These calculated values have been blurred a little, so none is exact.

Note on ThN(100) on a ScAlN2(010) [wurtzite (10-10)] substrate (remark: this method failed a lab check: a barrier's change between two metals on one substrate): p-SBH with approximate r2SCAN+rVV10 with HSE06 band edges is about 3.1 eV.
Approximate r2SCAN+rVV10 | the Cu(111)/CdAs2(100) interface (remark: this method failed a lab check: work of separation) | work of separation per unit area | 1.43 J m-2
In this work, the E(+/0) - E_VBM for a complex of carbon incorporated on the oxygen sublattice and lanthanum incorporated on the zirconium sublattice in hafnium zirconate (Pc, atomically ordered alloy) at the approximate DFT-HSE06 level is about 2.94 eV.
Modelling Te in place of As at the interface of Al0.25Ga0.75As on GaAs(001) (1.56×10¹⁴ per cm²) with approximate DFT-r2SCAN, one finds that the partition energy E_part (in Al0.25Ga0.75As − in GaAs) is 0.05 eV.
System: YB4(110) on an AlN(10-10) substrate (remark: this method failed a lab check: a barrier's change between two metals on one substrate); functional: approximate r2SCAN+rVV10 with HSE06 band edges; p-SBH: about 2.5 eV.
Approximate DFT-r2SCAN energy of segregation per defect for the B-doped Co Σ5(310) GB (interstitial site 1): -2.47 eV.
